SiO₂/HfO₂ (amorphous, oxide dipole layer with In/Lu = 50/50) | ML-DFT-r2SCAN (remark: a learned potential made the glass; this method failed a lab check; the HfO2 is largely crystalline) | ΔV_T: -0.171 V
ordered Cs₀.₇₅K₀.₂₅AcCd₀.₇₅Hg₀.₂₅Te₃ (P2, No. 3) | ML-r2SCAN and r2SCAN+rVV10 | static relative permittivity: 12.3
SnGeO₃ (I4/m, No. 87), neutral vacant O site (Va_O), O-rich conditions | ML-r2SCAN+U | energy of formation: 3.64 eV
RbKNa2I4 (Pbcn) | ML-DFT-HSE06 | predicted band gap: 4.71 eV
LaTaO4 (P21/c), interstitial O | ML-DFT-HSE06 (remark: further charges may be stable) | trap level E_t − E_v (1+/0): 1.03 eV
Ca5Cd5TeSe8O (P3) | ML-r2SCAN+rVV10 (remark: without LO-TO splitting) | maximum zone-center phonon frequency (no LO-TO splitting): 380 cm⁻¹
NaCe₂UNiS₈ (C2/m, No. 12) | ML-DFT-r2SCAN | conduction-band effective mass: 20.2 m_e
face-centered cubic Pt(111) contact to cubic PbF₂(110) | ML-r2SCAN+rVV10 with HSE06 band edges (remark: this method failed a lab check) | n-type Schottky barrier height: 2.92 eV
(110) PbPtSe surface (P2₁3, No. 198) | ML-DFT-r2SCAN | workfunction: 4.58 eV
Tl₄CeTe₄ (Fmm2, No. 42), Tl vacancy migration, ion charge: 2, path: the easiest | ML-r2SCAN+rVV10 on a learned potential's paths | activation barrier for hopping: 0.47 eV
amorphous hafnium lanthanum yttrium oxynitride (La/(Hf+La+Y) = 0.1, Y/(Hf+La+Y) = 0.08, N/(N+O) = 0.25) | ML-r2SCAN+rVV10 (remark: a learned potential made the glass) | energy of formation from the elements: -3.23 eV atom⁻¹
P63/mmc V2AlC(0001) on C2/c Lu2SiO5(20-1) | ML-r2SCAN+rVV10 with HSE06 band edges (remark: this method failed a lab check) | n-type Schottky barrier height: 1.80 eV
amorphous Zn₀.₇₆W₀.₁₂Ge₀.₁₂O₁.₃₆ | ML-DFT-r2SCAN (remark: a learned potential made the glass) | zero-frequency dielectric constant: 13.0
Co8O5K (Pmmm) | ML-DFT-r2SCAN | predicted band gap: 0.00 eV
ordered Cs₀.₅Rb₀.₅SnCl₃ (C2/c, No. 15) | ML-DFT-HSE06 | predicted band gap: 3.82 eV
Pnma Sb2Se3(100) on P-3m1 Mg3Nb6O11(11-20) | ML-r2SCAN+rVV10 (remark: this method failed a lab check) | interface separation energy: 1.28 J m-2
HfW2O8 (P-31c) | ML-DFT-HSE06 | ε_∞: 3.28
K₂Hf₃Cd₃Te₄S₆ (P1, No. 1) | ML-r2SCAN+rVV10 | E_form: -1.22 eV atom⁻¹
Zn₂NiTa₂O₈ (C2/c, No. 15) | ML-r2SCAN+U | conduction-band effective mass: 3.3 m_e
amorphous As75Al17Ti8 oxynitride with 14% N | ML-DFT-r2SCAN (remark: a learned potential made the glass) | predicted electronic gap counting tail states: 2.51 eV
amorphous silicon tantalum yttrium oxynitride (Ta/(Si+Ta+Y) = 0.42, Y/(Si+Ta+Y) = 0.12, N/(N+O) = 0.06) | ML-DFT-r2SCAN (remark: a learned potential made the glass) | form. energy: -2.90 eV atom⁻¹
Mg₄Ag₃ (I4/mmm, No. 139) | ML-DFT-r2SCAN | electrical resistivity at 300 K: 4.8 micro-ohm cm
(001) SbAsS surface (Pnma, No. 62), from the bulk band edges | ML-DFT-r2SCAN | IP: 4.92 eV
Sr₀.₅Pb₀.₅Zr₀.₇₅Ti₀.₂₅O₃/K₀.₅Ag₀.₅TaO₃ heterojunction (substrate: KNbO₃(001)) | an ML model of a dielectric-dependent hybrid with spin–orbit coupling (remark: this method failed a lab check) | conduction band offset of K₀.₅Ag₀.₅TaO₃ with respect to Sr₀.₅Pb₀.₅Zr₀.₇₅Ti₀.₂₅O₃: -0.73 eV